CaIn2Ge6As2 (P63/mmc), (10-11) surface
functional: ML-DFT (r2SCAN)
specific surface energy: 0.88 J/m²

orthorhombic Ba₃YSb₂Rh₂(105) surface (Imm2)
functional: ML-RPBE
E_ads(H) from RPBE: -0.65 eV